# Machine-learning estimates for known or invented materials (not simulated directly)

* Al-Hf-Si-O glass (cation ratio Al:Hf:Si = 50:39:11): ML-r²SCAN (remark: a learned potential made the glass) static k value 11.8
* Ta-Nb-Si-O glass (cation ratio Ta:Nb:Si = 65:26:9): ML-r²SCAN (remark: a learned potential made the glass) static k value 17.9
* hafnium-tantalum-arsenic-sulfur glass (46 at.% Hf, 4 at.% Ta, 25 at.% As and 25 at.% S): ML-r²SCAN (remark: a learned potential made the glass) static k value 18.6
* Si33.7B8.4O13.9N44 glass: ML-r²SCAN (remark: a learned potential made the glass) static k value 7.07
* Hf17.3Zr11Al7.1O59.5N5.2 glass: ML-r²SCAN (remark: a learned potential made the glass) static k value 19.6
* Ti-La-Zr-Mg-O glass (cation ratio Ti:La:Zr:Mg = 48:26:16:10): ML-r²SCAN (remark: a learned potential made the glass) static k value 24.7
* In-Sn-W-O glass (cation ratio In:Sn:W = 38:34:28): ML-r²SCAN (remark: a learned potential made the glass) static k value 14.6
* Si-Al-Zn-O glass (cation ratio Si:Al:Zn = 48:40:12): ML-r²SCAN (remark: a learned potential made the glass) static k value 6.16
* Si-Hf-Zn-O glass (cation ratio Si:Hf:Zn = 65:22:13): ML-r²SCAN (remark: a learned potential made the glass) static k value 6.73
* Al-Si-Ti-O glass (cation ratio Al:Si:Ti = 47:47:6): ML-r²SCAN (remark: a learned potential made the glass) static k value 6.10
* amorphous C43H37Ge20 at 2.325 g/cm³: ML-r²SCAN (remark: a learned potential made the glass) static k value 8.4
* amorphous Sr60Y40 oxide: ML-r²SCAN (remark: a learned potential made the glass) static k value 15.1
* Hf-Zr-P-O glass (cation ratio Hf:Zr:P = 47:28:25): ML-r²SCAN (remark: a learned potential made the glass) static k value 14.3
* Si/Ga-doped SnO2 glass (13 cation % Si and 6 cation % Ga): ML-r²SCAN (remark: a learned potential made the glass) static k value 13.2
* amorphous As49In16Se35: ML-r²SCAN (remark: a learned potential made the glass) static k value 17.3
* magnesium-hydrogen glass (95 at.% Mg and 5 at.% H, 2.397 g/cc): ML-r²SCAN (remark: a learned potential made the glass) static k value 14.7
* Ti23.8Ge14.6O30.8N30.8 glass: ML-r²SCAN (remark: a learned potential made the glass) static k value 23.5
* aluminum-bismuth-sulfur glass (40 at.% Al, 22 at.% Bi and 38 at.% S): ML-r²SCAN (remark: a learned potential made the glass) static k value 14.4
* Al22.9Zr10.2La9.3O35.1N22.4 glass: ML-r²SCAN (remark: a learned potential made the glass) static k value 17.8
* Zr-Ti-Bi-O glass (cation ratio Zr:Ti:Bi = 67:21:12): ML-r²SCAN (remark: a learned potential made the glass) static k value 25.4
* titanium-germanium-tellurium glass (5 at.% Ti, 21 at.% Ge and 74 at.% Te): ML-r²SCAN (remark: a learned potential made the glass) static k value 27.8
* amorphous Hf73Lu15La12 oxynitride with 50% N: ML-r²SCAN (remark: a learned potential made the glass) static k value 23.8
* amorphous Si64P21Zr15 oxide: ML-r²SCAN (remark: a learned potential made the glass) static k value 5.15
* amorphous B71W15Zr14 oxide: ML-r²SCAN (remark: a learned potential made the glass) static k value 6.36